These calculated values have been blurred a little, so none is exact.

This section concerns C on O's site next to C on O's site in HfZrO4 (Pc, an ordered alloy) (remark: a level of C_O–C_O may be missing), whose metastable (0/-) CTL below the CBM in approximate HSE is 1.77 eV.
Within the approximate HSE approximation, the metastable (2+/+) CTL below the CBM for S on As's site next to interstitial H in zinc-blende GaAs (F-43m) takes the value 0.14 eV.
Within approximate HSE, the metastable (0/-) CTL below the CBM for the vacancy-Ga pair (v_O–Ga_Sn) in alpha-stannous oxide (P4/nmm) comes to 0.4 eV.
Note on a zirconium–oxygen divacancy (v_Zr–v_O) in zircon (ZrSiO4): metastable (2-/3-) CTL below the CBM with approximate HSE is 1.89 eV.
The metastable (0/-) CTL below the CBM for F on O's site next to Li on Be's site in wurtzite BeO (P63mc), according to approximate HSE, is about 0.4 eV.
The short answer is that the approximate HSE metastable (-/2-) CTL below the CBM for a missing Al atom (v_Al) in rhombohedral perovskite LAO is about 3.91 eV.
Density functional theory with approximate HSE puts the metastable (+/0) CTL below the CBM for Zr on Hf's site next to interstitial H in monoclinic HfO2 (P21/c) at 0.05 eV.
According to approximate HSE, the metastable (0/-) CTL below the CBM for the H-P pair (H_i–P_Si) in zircon (ZrSiO4) equals 0.5 eV.
The entry for a vacancy of Sc next to interstitial H in cubic Sc2O3 (Ia-3) records the approximate HSE metastable (0/-) CTL below the CBM as about 4.4 eV.
The approximate HSE functional places the metastable (0/-) CTL below the CBM for the Mg-Mg pair (Mg_Sc–Mg_Sc) in C-type scandia at about 4.31 eV.
Note on the Ti-S pair (Ti_Hf–S_O) in monoclinic hafnia (P2_1/c): metastable (4+/3+) CTL below the CBM with approximate HSE is 2.9 eV.
